Approximate values from a learned model for known or invented materials

When Zr in Pt at 700 K is calculated with ML-r²SCAN, the free energy of solute segregation to grain boundaries is -0.2 eV.

When the Cu host with Cd solute at T = 400 K is calculated with ML-r²SCAN, the free energy of solute segregation to grain boundaries is -0.5 eV.

We ran ML-r²SCAN on Ga in Pd at 600 K and found that its free energy of solute segregation to grain boundaries is -0.3 eV.

When the Al host with Tc solute at T = 900 K is calculated with ML-r²SCAN, the free energy of solute segregation to grain boundaries is -0.3 eV.

We ran ML-r²SCAN on Pd in Al at 900 K and found that its free energy of solute segregation to grain boundaries is -0.4 eV.

When the Cu host with Tc solute at T = 550 K is calculated with ML-r²SCAN, the free energy of solute segregation to grain boundaries is -0.3 eV.

When the Ti host with Ca solute at T = 850 K is calculated with ML-r²SCAN, the free energy of solute segregation to grain boundaries is -0.3 eV.

When the Ag host with Cr solute at T = 800 K is calculated with ML-r²SCAN, the free energy of solute segregation to grain boundaries is 0.0 eV.